Formula, Functional, Remark, Elastic modulus [GPa]
melt-quenched amorphous Ti0.63Na0.27Si0.1O1.595, ML-r2SCAN+rVV10, a learned potential made the glass, 84